Estimates for ideal, clean interfaces

surrogate r2SCAN+rVV10 gives tetragonal Ta2Se(001) deposited on tetragonal W5Si3(100) a work of separation of 1.23 J/m². surrogate r2SCAN+rVV10 predicts that α-Pt2Si(112) deposited on cubic Nb3Sn(100) has a work of separation of 3.68 J/m². surrogate r2SCAN+rVV10 gives hexagonal Ru(0001) deposited on rhombohedral CuInO2(11-20) (remark: this method failed a lab check: work of separation) a work of separation of 1.86 J/m². surrogate r2SCAN+rVV10 predicts that Pm-3m LaZn(100) on Pnma LaFeO3(100) (remark: this method failed a lab check: work of separation) has a work of separation of 2.18 J/m². surrogate r2SCAN+rVV10 gives P-3m1 CaCd2P2(10-11) on Ibam SiSe2(010) a work of separation of 0.3 J/m². surrogate r2SCAN+rVV10 gives cubic Ge(111) deposited on cubic Rb2TeCl6(111) a work of separation of 0.4 J/m². surrogate r2SCAN+rVV10 predicts that fcc Pt(100) deposited on zircon-type CaCrO4(101) (remark: this method failed a lab check: work of separation) has a work of separation of 0.82 J/m². surrogate r2SCAN+rVV10 gives F-43m GaAs(110) on P63mc CdBr2(0001) [4H polytype] a work of separation of 0.16 J/m². surrogate r2SCAN+rVV10 predicts that cubic LuS(100) deposited on rhombohedral Bi2Te3(0001) (remark: this method failed a lab check: work of separation) has a work of separation of 0.87 J/m². surrogate r2SCAN+rVV10 predicts that cubic Cu3Au(111) deposited on cubic AlP(111)B (remark: this method failed a lab check: work of separation) has a work of separation of 1.74 J/m². surrogate r2SCAN+rVV10 predicts that orthorhombic KAuO2(001) deposited on rhombohedral Ba2BiSbO6(0001) has a work of separation of 0.6 J/m². surrogate r2SCAN+rVV10 gives hexagonal AuSn(0001) deposited on orthorhombic HfSi2(010) a work of separation of 2.99 J/m². surrogate r2SCAN+rVV10 gives fcc Ni(100) deposited on monoclinic HfS3(001) (remark: this method failed a lab check: work of separation) a work of separation of 2.33 J/m². surrogate r2SCAN+rVV10 predicts that R-3 MgTiO3(0001) on Cmc21 Al4CO4(110) has a work of separation of 1.64 J/m². surrogate r2SCAN+rVV10 predicts that P6/mmm SrPd5(0001) on Pm-3m Fe4N(100) has a work of separation of 4.67 J/m². surrogate r2SCAN+rVV10 gives hexagonal BaAgSb(11-20) deposited on orthorhombic CaBr2(110) a work of separation of 0.42 J/m². surrogate r2SCAN+rVV10 gives wolframite InNbO4(010) deposited on trigonal MgI2(0001) a work of separation of 0.31 J/m². surrogate r2SCAN+rVV10 gives L12 CuAu3(110) deposited on bcc Na(111) a work of separation of 1.87 J/m². surrogate r2SCAN+rVV10 gives cubic Ca(111) deposited on γ′-Cu3Al(100) a work of separation of 2.13 J/m². surrogate r2SCAN+rVV10 predicts that hexagonal TaB2(0001) deposited on orthorhombic BaPdS2(110) (remark: this method failed a lab check: work of separation) has a work of separation of 2.77 J/m². surrogate r2SCAN+rVV10 gives tetragonal W5Si3(100) deposited on tetragonal NbP(001) a work of separation of 4.05 J/m². surrogate r2SCAN+rVV10 gives cubic ThN(100) deposited on ZrSi2-type HfGe2(021) a work of separation of 1.94 J/m². surrogate r2SCAN+rVV10 predicts that La(111) on Ta2B(101) (CuAl2 structure) (remark: this method has passed no lab check, and failed one on pairs that react) has a work of separation of 3.1 J/m². surrogate r2SCAN+rVV10 predicts that Re(0001) on SrMoO4(112) (scheelite structure) (remark: this method failed a lab check: a work of adhesion's change between two substrates) has a work of separation of 0.83 J/m².